Read every value below as a machine-learned estimate of what the stated method would give, not as a calculation or measurement. Some random noise has been added.

For the binding energy Eb for neutral pair from neutral constituents (> 0 is attractive) of a N interstitial adjacent to a N interstitial in HfZrO4 (hafnium zirconate) (Pc, chemically ordered alloy), ML-estimated HSE06 hybrid DFT yields 3.0 eV.
In the case of La_Zn-F_O in wurtzite zinc oxide (P63mc), the Eb (isolated defects minus complex) for neutral pair from neutral constituents from ML-estimated HSE06 hybrid DFT is 0.3 eV.
With exchange and correlation described by ML-estimated HSE06 hybrid DFT, the binding energy (positive if they attract) (between neutral defects) for an aluminum–hydrogen defect pair (Al_i–H_i) in rutile (TiO2) is 0.3 eV.
The value we adopt for the ML-estimated HSE06 hybrid DFT binding energy (positive if they attract) (between neutral defects) of interstitial Pd next to interstitial Ta in 2H-WS2 (P63/mmc) is 0.6 eV.
In ML-estimated HSE06 hybrid DFT, the pairing energy (neutral defects, energy released on pairing) associated with Cr on Cd's site next to Se on Te's site in zinc-blende CdTe (F-43m) is about 0.54 eV.
As for a vacancy of Ga next to Be on Ga's site in zinc-blende GaP (F-43m), the complex binding energy for neutral defects (isolated defects minus complex) with ML-estimated HSE06 hybrid DFT comes out at about 0.3 eV.
When a Pt atom occupying a Si lattice site next to a Pt interstitial in 3C-SiC is treated with ML-estimated HSE06 hybrid DFT, the association energy for neutral pair from neutral constituents (energy released on pairing) is 3.3 eV.
At the ML-estimated HSE06 hybrid DFT level, the binding energy (positive if they attract) (between neutral defects) for a P substitutional on O next to Nb at an interstitial site in wurtzite BeO is 7.82 eV.
The value we adopt for the ML-estimated HSE06 hybrid DFT pairing energy for neutral pair from neutral constituents (> 0 is attractive) of S on C's site next to interstitial Mo in 3C-SiC (F-43m) is 1.2 eV.
Evaluating the association energy for neutral pair from neutral constituents (energy released on pairing) for a Ti–N defect pair (Tiᵢ–N_Te) in cubic ZnTe with ML-estimated HSE06 hybrid DFT gives 3.2 eV.
Density functional theory with ML-estimated HSE06 hybrid DFT puts the pair binding energy for neutral defects (positive means attraction) for the (Zn_Si + Zn_i) complex in beta-silicon nitride at about 5.36 eV.
The binding energy E_b (positive if bound) for neutral pair from neutral constituents obtained with ML-estimated HSE06 hybrid DFT for a scandium interstitial defect adjacent to a tantalum interstitial defect (Sc_i–Ta_i) in hexagonal lanthanum(III) oxide (No. 164) is about 0.39 eV.
